| Crystal | Symmetry | Case | Method | Remark | Result |
|---|---|---|---|---|---|
| Y4P3 | I-43d | - | ML-r2SCAN+rVV10 | - | density of states at the Fermi level 0.72 per eV per atom |
| Cmcm ScGe(111) on P4/mmm CoPt(001) | - | - | ML-r2SCAN+rVV10 | - | contact potential difference -0.85 eV |
| YV16O44 | P1 | - | ML-r2SCAN+U | - | largest atomic magnetic moment 0.49 μB |
| Cr2Sn2BiS6 | P-4, #81 | - | ML-r2SCAN meta-GGA | - | Young's modulus of elasticity 50 GPa |
| MnGa4 | Im-3m, #229 | - | ML-r2SCAN+rVV10 | - | D_calc 6.38 g/cc |
| SmMn2Be2 | I4/mmm, #139 | - | ML-r2SCAN meta-GGA | - | ε2^inter(2 eV) 17.2 |
| InN(0001)A grown on WSe2(0001) | - | - | ML-r2SCAN+rVV10 | - | interfacial dipole 0.03 eV |
| CsNaOsO4 | I-4, #82 | (132)-oriented surface | ML-r2SCAN meta-GGA | - | position of filled surface states above the valence band edge 0.289 eV |
| NdAgO2 | P21/c | - | ML-r2SCAN meta-GGA | 4f levels left out | estimated volume deformation potential of the minimum direct band gap -1.64 eV |
| Nd2Fe(SO4)2(TeO3)2 | P-1, #2 | - | ML-r2SCAN shifted to the HSE06 gap | - | long-wavelength Δn 0.077 |
| TeSbOF9 | P21/c, #14 | - | ML-r2SCAN+rVV10 | - | estimated band-gap deformation potential dE_g/d ln V 0.32 eV |
| Na2Se2O7 | C2/c, #15 | - | ML-r2SCAN meta-GGA | - | estimated volume deformation potential of the minimum direct band gap -1.14 eV |